Estimates, from a fitted model

compound | ML-estimated optical dielectric constant
NiMgF4 | 2.0
Fe<sub>4</sub>GeS<sub>8</sub> | 11
BaAl<sub>2</sub>Fe<sub>2</sub>O<sub>7</sub> | 3.4
Zn<sub>2</sub>SiSnP<sub>4</sub> | 9
SrYb<sub>2</sub>Eu<sub>2</sub>O<sub>7</sub> | 4.1
Nd<sub>4</sub>Sb<sub>2</sub>S<sub>2</sub>O<sub>17</sub> | 3.3
CaMg<sub>2</sub>F<sub>6</sub> | 1.9
KGaS<sub>2</sub> (potassium thiogallate) | 4.1
Sr<sub>2</sub>Mg<sub>2</sub>Fe<sub>12</sub>O<sub>22</sub> | 4.8
Al<sub>2</sub>FeS<sub>4</sub> | 5.9
Y<sub>0.15</sub>Gd<sub>0.85</sub>F<sub>3</sub> | 2.4
Rb<sub>4</sub>SnS<sub>3</sub> | 3.7
Ti<sub>0.76</sub>Co<sub>0.24</sub>O<sub>2</sub> | 6.0
Na<sub>5</sub>InO<sub>4</sub> | 2.8
Sm<sub>2</sub>NiO<sub>4</sub> | 4.7
CoAgF<sub>4</sub> | 3.0
SrDy<sub>2</sub>Te<sub>4</sub> | 7.8
BiSiSe<sub>3</sub> | 12
SbP (antimony phosphide) | 24
Gd<sub>2</sub>MgO<sub>4</sub> | 4.1
Lu<sub>5</sub>NbIr<sub>4</sub>O<sub>18</sub> | 6.6
SrMnH<sub>6</sub> | 4.3
SmGaO<sub>3</sub> | 4.2
MgGaCl<sub>5</sub> | 2.8
SrCu<sub>3</sub>Ge<sub>4</sub>O<sub>12</sub> | 4.6
CsF<sub>3</sub>Si | 2.1
B<sub>2</sub>GaSb<sub>3</sub> | 13
Cs0.75Rb0.25Pd2Cl5 | 3.9
Cd<sub>0.98</sub>Mn<sub>0.02</sub>As<sub>2</sub> | 12
Hg3W3SeO12 | 4.7
Sc<sub>6</sub>MoO<sub>12</sub> | 4.8
CoSbSe<sub>3</sub> | 15